Surrogate-model predictions

| Formula | Method | Remark | Work of separation [J/m²] |
|---|---|---|---|
| Ti3O(0001) grown on K2S(111) | ML-r²SCAN+rVV10 | this method failed a lab check: work of separation | 0.48 |
| VB(111) grown on Pd2Ge(10-10) | ML-r²SCAN+rVV10 | - | 3.34 |
| MoP(10-11) grown on NaHF2(11-20) | ML-r²SCAN+rVV10 | this method failed a lab check: work of separation | 0.69 |
| ThP(100) grown on SrMg(110) | ML-r²SCAN+rVV10 | - | 1.15 |
| Te(10-10) grown on CuAlTe2(110) | ML-r²SCAN+rVV10 | - | 0.44 |
| ScSe(100) grown on Si(100) | ML-r²SCAN+rVV10 | this method failed a lab check: work of separation | 2.08 |
| Ag2BaSnSe4(010) grown on Na3P(0001) | ML-r²SCAN+rVV10 | - | 0.37 |
| Ti2O3(11-20) grown on TiC(100) | ML-r²SCAN+rVV10 | - | 2.64 |
| LaPt2(110) grown on YRh2(110) | ML-r²SCAN+rVV10 | - | 4.08 |
| MnPt(101) grown on La10Si8O3(10-10) | ML-r²SCAN+rVV10 | - | 2.48 |
| RuAl(110)–N-terminated Ti3AlN(111) (antiperovskite type) interface | ML-r²SCAN+rVV10 | this method has passed no lab check, and failed one on pairs that react | 3.77 |
| TiC(100) grown on Au(110) | ML-r²SCAN+rVV10 | - | 1.88 |
| Au(001) on VC(110) (rock salt structure) | ML-r²SCAN+rVV10 | this method has passed no lab check, and failed one on pairs that react | 2.85 |
| PdCoO2(0001) grown on MgAl2C2(0001) | ML-r²SCAN+rVV10 | this method failed a lab check: work of separation | 3.91 |
| Nb(100) grown on KErTe2(10-11) | ML-r²SCAN+rVV10 | this method failed a lab check: work of separation | 1.26 |
| LiZn(100) grown on RuAl(110) | ML-r²SCAN+rVV10 | - | 2.92 |
| Fm-3m NaH(100) on I-4 Cu2ZnGeTe4(001) | ML-r²SCAN+rVV10 | - | 0.65 |
| YPt3(100) grown on TiB2(10-12) | ML-r²SCAN+rVV10 | - | 4.59 |
| Pt3Te4(0001) grown on Ti3AlN(110) | ML-r²SCAN+rVV10 | - | 2.54 |
| AlInAs2(001) [zincblende (100)] grown on CaS(100) | ML-r²SCAN+rVV10 | - | 0.82 |
| Ti2AlC(0001) grown on Sc2O2S(0001) | ML-r²SCAN+rVV10 | this method failed a lab check: work of separation | 2.25 |
| ZrW2(100) grown on Y4C5(010) | ML-r²SCAN+rVV10 | - | 3.68 |
| Co(0001) on VB(101) (CrB structure) | ML-r²SCAN+rVV10 | this method has passed no lab check, and failed one on pairs that react | 4.25 |
| P42/mnm IrO2(100) on P4/mmm CoPt(001) | ML-r²SCAN+rVV10 | - | 3.56 |
| MoP2(010) grown on ScTaO4(010) | ML-r²SCAN+rVV10 | this method failed a lab check: work of separation | 0.49 |
| Pm-3m SrTl(111) on R-3m Ba3V2O8(0001) | ML-r²SCAN+rVV10 | this method failed a lab check: work of separation | 1.18 |
| hexagonal La(0001) grown on InF3(0001) | ML-r²SCAN+rVV10 | this method failed a lab check: work of separation | 4.07 |
| Ni(100) grown on In4Se3(010) | ML-r²SCAN+rVV10 | this method failed a lab check: work of separation | 1.79 |
| β-Co(100) grown on CaS(100) | ML-r²SCAN+rVV10 | this method failed a lab check: work of separation | 1.15 |
| MgB2(0001) grown on Th2N2Te(103) | ML-r²SCAN+rVV10 | this method failed a lab check: work of separation | 2.37 |
| SrMg(100) grown on PtSi(100) | ML-r²SCAN+rVV10 | - | 2.79 |
| hexagonal YSi2(11-20) grown on Ru2Si(001) | ML-r²SCAN+rVV10 | - | 3.44 |